Ti73Si13B14 glass by ML-r²SCAN (remark: a learned potential made the glass) => formation energy E_f -0.28 eV atom⁻¹
amorphous Ge27Si32Sb18Te23 by ML-r2SCAN+rVV10 (remark: a learned potential made the glass) => formation energy E_f 0.14 eV atom⁻¹
amorphous Si0.55Y0.25Al0.2O0.982N0.529 by ML-r2SCAN+rVV10 (remark: a learned potential made the glass) => formation energy E_f -2.54 eV atom⁻¹
amorphous La0.57P0.22Si0.14Sr0.07O1.481N0.183 by ML-r2SCAN+rVV10 (remark: a learned potential made the glass) => formation energy E_f -3.21 eV atom⁻¹
amorphous B86H14 (at.%, ρ = 1.766 g/cm³) by ML-r2SCAN+rVV10 (remark: a learned potential made the glass) => formation energy E_f 0.20 eV atom⁻¹
amorphous Mg39Te4Se57 by ML-r2SCAN+rVV10 (remark: a learned potential made the glass) => formation energy E_f -0.99 eV atom⁻¹
amorphous Y0.68Mg0.32O0.801N0.36 by ML-r2SCAN+rVV10 (remark: a learned potential made the glass) => formation energy E_f -2.79 eV atom⁻¹
amorphous (MgO)0.576(SnO2)0.377(Ga2O3)0.047 by ML-r2SCAN+rVV10 (remark: a learned potential made the glass) => formation energy E_f -2.32 eV atom⁻¹
amorphous Zn49In28Ga23 oxide by ML-r2SCAN+rVV10 (remark: a learned potential made the glass) => formation energy E_f -1.72 eV atom⁻¹
amorphous Ge47Sn38Al15 oxide by ML-r2SCAN+rVV10 (remark: a learned potential made the glass) => formation energy E_f -1.88 eV atom⁻¹
amorphous Sb11B17Te72 by ML-r2SCAN+rVV10 (remark: a learned potential made the glass) => formation energy E_f 0.03 eV atom⁻¹
Ta66Y19B15 glass by ML-r²SCAN (remark: a learned potential made the glass) => formation energy E_f 0.12 eV atom⁻¹
amorphous Al43Te44Se13 by ML-r2SCAN+rVV10 (remark: a learned potential made the glass) => formation energy E_f -0.47 eV atom⁻¹
amorphous (Ta2O5)0.739(CaO)0.261 by ML-r2SCAN+rVV10 (remark: a learned potential made the glass) => formation energy E_f -3.09 eV atom⁻¹
amorphous Si78Ca22 oxynitride with 55% N by ML-r2SCAN+rVV10 (remark: a learned potential made the glass) => formation energy E_f -1.99 eV atom⁻¹
amorphous Ge42Te12Se38S8 by ML-r2SCAN+rVV10 (remark: a learned potential made the glass) => formation energy E_f -0.12 eV atom⁻¹
amorphous Si60C4N7H29 (at.%, ρ = 1.882 g/cm³) by ML-r2SCAN+rVV10 (remark: a learned potential made the glass) => formation energy E_f 0.07 eV atom⁻¹
Ca63Fe21Ti16 glass by ML-r²SCAN (remark: a learned potential made the glass) => formation energy E_f 0.18 eV atom⁻¹
amorphous Y63Si15Se22 by ML-r2SCAN+rVV10 (remark: a learned potential made the glass) => formation energy E_f -1.01 eV atom⁻¹
amorphous (SiO2)0.823(TiO2)0.135(B2O3)0.042 by ML-r2SCAN+rVV10 (remark: a learned potential made the glass) => formation energy E_f -2.98 eV atom⁻¹
amorphous (In2O3)0.923(SiO2)0.077 by ML-r2SCAN+rVV10 (remark: a learned potential made the glass) => formation energy E_f -1.83 eV atom⁻¹
amorphous C46Si29B16N9 at 2.914 g/cm³ by ML-r2SCAN+rVV10 (remark: a learned potential made the glass) => formation energy E_f 0.09 eV atom⁻¹
amorphous (ZnO)0.467(WO3)0.38(Al2O3)0.087(ZrO2)0.065 by ML-r2SCAN+rVV10 (remark: a learned potential made the glass) => formation energy E_f -2.27 eV atom⁻¹
amorphous Ni84P5N11 by ML-r²SCAN (remark: a learned potential made the glass) => formation energy E_f 0.06 eV atom⁻¹
amorphous B63Ta19P12W6 by ML-r²SCAN (remark: a learned potential made the glass) => formation energy E_f -0.18 eV atom⁻¹
amorphous (Al2O3)0.258(TiO2)0.415(TeO2)0.327 by ML-r2SCAN+rVV10 (remark: a learned potential made the glass) => formation energy E_f -2.65 eV atom⁻¹
amorphous Te89Ge11 oxide by ML-r2SCAN+rVV10 (remark: a learned potential made the glass) => formation energy E_f -1.16 eV atom⁻¹
amorphous Nb68Cu24Si8 oxide by ML-r2SCAN+rVV10 (remark: a learned potential made the glass) => formation energy E_f -2.62 eV atom⁻¹
amorphous InO1.245N0.17 by ML-r2SCAN+rVV10 (remark: a learned potential made the glass) => formation energy E_f -1.60 eV atom⁻¹
Ti43Ni35Hf22 glass by ML-r²SCAN (remark: a learned potential made the glass) => formation energy E_f -0.20 eV atom⁻¹
amorphous In14Ge29Te37Se20 by ML-r2SCAN+rVV10 (remark: a learned potential made the glass) => formation energy E_f -0.15 eV atom⁻¹
amorphous Pb72Ga14S14 by ML-r2SCAN+rVV10 (remark: a learned potential made the glass) => formation energy E_f -0.12 eV atom⁻¹